Properties predicted by machine learning for possibly hypothetical materials (not calculations).

Compound; Method; Remark; Result
amorphous Mo₅₃Sn₄₂Hf₅; ML-r2SCAN meta-GGA; "a learned potential made the glass; the modulus is about 15% above a fully relaxed glass's"; modulus of elasticity 94 GPa
Ti₃AlC₂ contact on GaAs (110); ML-r2SCAN meta-GGA; -; interfacial energy γ -0.75 J/m^2